Learned estimates of DFT results for possibly hypothetical materials (not simulated directly):

1. SrS(100) on top of trigonal SiO2(01-11): ML-r2SCAN+rVV10 with HSE06 band edges valence offset (film less substrate) 2.7 eV
2. AlN(10-10) on top of CdP2(100): ML-r2SCAN+rVV10 with HSE06 band edges valence offset (film less substrate) -1.8 eV
3. SrF2(111) on top of rhombohedral Al2O3(01-12): ML-r2SCAN+rVV10 with HSE06 band edges valence offset (film less substrate) -2.6 eV
4. NaF(100) on top of BaSnO3(110): ML-r2SCAN+rVV10 with HSE06 band edges valence offset (film less substrate) -2.2 eV
5. hexagonal GaN(10-10) on top of ZrS3(001): ML-r2SCAN+rVV10 with HSE06 band edges valence offset (film less substrate) 0.6 eV
6. R-3m LiCoO2(10-14) on Fd-3m C(110): ML-r2SCAN+rVV10 with HSE06 band edges valence offset (film less substrate) -0.6 eV
7. Bi2In4S9(100) on top of CaCd2As2(0001), coincidence cell 2: ML-r2SCAN+rVV10 with HSE06 band edges valence offset (film less substrate) -2.2 eV
8. Ima2 Sr2In2O5(100) on P42/nmc ZrO2(101): ML-r2SCAN+rVV10 with HSE06 band edges valence offset (film less substrate) 2.2 eV
9. NdRhO3(011) on top of MgAl2O4(111): ML-r2SCAN+rVV10 with HSE06 band edges (remark: 4f levels left out) valence offset (film less substrate) 1.6 eV
10. KCl(100) on top of BaAgP(0001): ML-r2SCAN+rVV10 with HSE06 band edges valence offset (film less substrate) -5.7 eV
11. NaF(100) on top of Na2Te(110): ML-r2SCAN+rVV10 with HSE06 band edges valence offset (film less substrate) -4.4 eV
12. I-42d ZnSnSb2(101) on Pbcn MgNb2O6(010): ML-r2SCAN+rVV10 with HSE06 band edges valence offset (film less substrate) 4.2 eV
13. CaSe(100) on top of KHoS2(10-14): ML-r2SCAN+rVV10 with HSE06 band edges (remark: 4f levels left out) valence offset (film less substrate) 0.5 eV
14. F-43m SiC(111)B on Fm-3m KI(110): ML-r2SCAN+rVV10 with HSE06 band edges valence offset (film less substrate) 1.2 eV
15. Cu3VSe4(110) on top of Cu2ZnSiS4(010): ML-r2SCAN+rVV10 with HSE06 band edges valence offset (film less substrate) 0.8 eV
16. NaF(100) on top of SnS(100), coincidence cell 2: ML-r2SCAN+rVV10 with HSE06 band edges valence offset (film less substrate) -4.1 eV